Estimated by a model fitted to DFT

When a film of Fm-3m Al (110) on P6_3/mmc AgCoO2 (0001) is calculated with estimated r2SCAN+rVV10 (remark: this method failed a lab check: work of separation), the ideal work of separation is 3.46 J m⁻².

When a film of Fddd TiSi2 (010) on Im-3m Li (100) is calculated with estimated r2SCAN+rVV10, the ideal work of separation is 1.89 J m⁻².

We ran estimated r2SCAN+rVV10 on Pm-3m ScPd3(111) on Fm-3m ZrO2(111) (remark: this method failed a lab check: work of separation) and found that its ideal work of separation is 1.43 J m⁻².

When a film of P4/mmm TiAl (001) on Pm-3m HoTl (110) is calculated with estimated r2SCAN+rVV10, the ideal work of separation is 3.01 J m⁻².

When a film of P6/mmm AlB2 (10-11) on F-43m ZnTe (110) is calculated with estimated r2SCAN+rVV10 (remark: this method failed a lab check: work of separation), the ideal work of separation is 0.54 J m⁻².

We ran estimated r2SCAN+rVV10 on a film of P-3m1 Ti2O (01-11) on C2/m In2Ge2O7 (110) (remark: this method failed a lab check: work of separation) and found that its ideal work of separation is 3.11 J m⁻².

When Fd-3m Ge(110) on R-3m KHoS2(10-14) is calculated with estimated r2SCAN+rVV10, the ideal work of separation is 0.57 J m⁻².

When Pnnm Pd2B(110) on Cmcm BaZnOS(110) is calculated with estimated r2SCAN+rVV10 (remark: this method failed a lab check: work of separation), the ideal work of separation is 1.58 J m⁻².

We ran estimated r2SCAN+rVV10 on P-421c Pd4S(100) on Fm-3m K2S(110) (remark: this method failed a lab check: work of separation) and found that its ideal work of separation is 1.27 J m⁻².

We ran estimated r2SCAN+rVV10 on a film of Im-3m Ta (100) on Cmcm Pd3S (111) and found that its ideal work of separation is 5.16 J m⁻².

When a film of Fd-3m Bi2Ru2O7 (100) on Pnma Sr3SiO (010) is calculated with estimated r2SCAN+rVV10 (remark: this method failed a lab check: work of separation), the ideal work of separation is 2.65 J m⁻².

We ran estimated r2SCAN+rVV10 on Pm-3m NdHg(110) on C2/m TaAs2(10-1) and found that its ideal work of separation is 1.99 J m⁻².

We ran estimated r2SCAN+rVV10 on a film of P-6m2 WC (10-10) on P4/mbm V3B2 (201) and found that its ideal work of separation is 5.63 J m⁻².

We ran estimated r2SCAN+rVV10 on the Pb (111)/B-type pentoxide-structured Ta2O5 (110) interface (remark: this method failed a lab check: a work of adhesion's change between two substrates) and found that its ideal work of separation is 0.56 J m⁻².

We ran estimated r2SCAN+rVV10 on a film of I222 Ag2BaSnSe4 (001) on Fm-3m Cs2PtCl6 (100) and found that its ideal work of separation is 0.28 J m⁻².

We ran estimated r2SCAN+rVV10 on P6/mmm LaCu2(0001) on I-4 Ni3P(110) and found that its ideal work of separation is 2.65 J m⁻².

When a film of Pnma Cr3C2 (001) on Fm-3m Pt (100) is calculated with estimated r2SCAN+rVV10, the ideal work of separation is 5.64 J m⁻².

We ran estimated r2SCAN+rVV10 on P-3m1 La2O2Se(0001) on C2/m As2Te3(001) and found that its ideal work of separation is 0.45 J m⁻².

When a film of R-3m PtCoO2 (01-12) on Pbcn V2C (010) is calculated with estimated r2SCAN+rVV10, the ideal work of separation is 3.68 J m⁻².

When a film of C2/m Nb2Se (100) on P-4m2 InGaP2 (100) [zincblende (110)] is calculated with estimated r2SCAN+rVV10 (remark: this method failed a lab check: work of separation), the ideal work of separation is 1.26 J m⁻².

When a film of Pnma Nb2C (100) on P6/mmm AlB2 (10-12) is calculated with estimated r2SCAN+rVV10, the ideal work of separation is 3.66 J m⁻².

When Pt3Sn(111) on Al2O3(01−12) (corundum structure) is calculated with estimated r2SCAN+rVV10 (remark: this method failed a lab check: a work of adhesion's change between two substrates), the ideal work of separation is 1.14 J m⁻².

We ran estimated r2SCAN+rVV10 on R-3m HgIn(01-12) on Cmcm Gd3NbO7(010) (remark: this method failed a lab check: work of separation) and found that its ideal work of separation is 0.6 J m⁻².

We ran estimated r2SCAN+rVV10 on a film of Fd-3m YIr2 (110) on P4_2/mnm IrO2 (110) and found that its ideal work of separation is 3.43 J m⁻².

When a film of Fm-3m InTe (100) on Pm-3m HoTl (100) is calculated with estimated r2SCAN+rVV10, the ideal work of separation is 2.07 J m⁻².

We ran estimated r2SCAN+rVV10 on I4/mcm Ta2Ni(110) on Pnnm RuP2(010) (remark: this method failed a lab check: work of separation) and found that its ideal work of separation is 4.69 J m⁻².

When a film of P2_13 PdGa (110) on P-31m Li2ZrF6 (20-21) is calculated with estimated r2SCAN+rVV10 (remark: this method failed a lab check: work of separation), the ideal work of separation is 0.21 J m⁻².

We ran estimated r2SCAN+rVV10 on Cmcm TiSi2(010) on P-4m2 Ga2AsP(001) [zincblende (100)] (remark: this method failed a lab check: work of separation) and found that its ideal work of separation is 1.98 J m⁻².

We ran estimated r2SCAN+rVV10 on a film of C2/m BiSe2 (100) on Pnnm In4Se3 (010) and found that its ideal work of separation is 0.44 J m⁻².

When the Al3Sc (111)/matlockite-structured LaOCl (001) interface is calculated with estimated r2SCAN+rVV10 (remark: this method failed a lab check: a work of adhesion's change between two substrates), the ideal work of separation is 0.37 J m⁻².

When Fm-3m Ir(110) on Pm-3m YZn(100) is calculated with estimated r2SCAN+rVV10, the ideal work of separation is 4.83 J m⁻².

When Pm-3m BaSnO3(100) on P63mc KSnAs(10-10) is calculated with estimated r2SCAN+rVV10, the ideal work of separation is 1.27 J m⁻².